Neural-network predictions for known or invented materials.

SrMg(SO4)2 (No. 148), (21-34) slab by ML-DFT (r2SCAN) => ionization potential 7.57 eV
NdTmS3 (P21/m), (10-1) surface by ML-DFT (r2SCAN) (remark: 4f levels left out) => ionization potential 5.91 eV
Gd4SbO4I (No. 12), (201) slab by ML-r2SCAN+D4 => ionization potential 3.44 eV
Ag2ZnTiTe4 (No. 121), (312) slab by ML-r2SCAN+rVV10 => ionization potential 5.38 eV
RhTiTaO6 (No. 102), (110) slab by ML-DFT (r2SCAN) => ionization potential 6.46 eV
SmWN3 (No. 161), (11-20) slab by ML-DFT (r2SCAN) (remark: 4f levels left out) => ionization potential 5.64 eV
Na3Li2Tl4V3Se12 (P1), (012) surface by ML-r2SCAN+rVV10 => ionization potential 5.36 eV
Ba2GeO4 (No. 33), (120) slab by ML-DFT (r2SCAN) => ionization potential 4.70 eV
BAcO2Te (Cmcm), (131) surface by ML-r2SCAN+rVV10 => ionization potential 4.47 eV
Sc3AsO6 (No. 164), (01-13) slab by ML-DFT (r2SCAN) => ionization potential 5.40 eV
BiNb2O5N (No. 62), (201) slab by ML-DFT (r2SCAN) => ionization potential 6.18 eV
AgHgTeF (No. 51), (001) slab by ML-DFT (r2SCAN) => ionization potential 5.48 eV
Li2PbO2 (I4/mmm), (001) surface by ML-DFT (r2SCAN) => ionization potential 4.55 eV
K2IrF6 (No. 164), (10-11) slab by ML-DFT (r2SCAN) => ionization potential 5.82 eV
Cs2ZnPb (No. 63), (100) slab by ML-DFT (r2SCAN) => ionization potential 1.49 eV
CaCl2·2H2O (No. 12), (110) slab by ML-r2SCAN+rVV10 => ionization potential 7.63 eV